Surrogate-model predictions

Within ML-r2SCAN+rVV10, a film of P63/mmc Ta4AlC3(0001) on P63/mmc Hf2S(10-10) is found to have a work of separation of 3.3 J/m².